Approximate values from a learned model (not simulated directly).

Crystal  Symmetry  Theory  Mean phonon frequency [cm-1]
C20H15N3O  P-1  ML-r2SCAN+rVV10  1122
Ba6NiRu2O12  #12  ML-DFT-r2SCAN  274
ZnPd3Se4  Amm2  ML-DFT-r2SCAN  155
Zn2Mn3O8  #186  ML-r2SCAN+U  406
CaNbSi2O7  #5  ML-DFT-r2SCAN  462
C8H20Cl2CoO6  #2  ML-r2SCAN+rVV10  1122
S4Te3  R-3m  ML-r2SCAN+rVV10  151
AgBa4Sb3O  I4/mcm  ML-r2SCAN+rVV10  108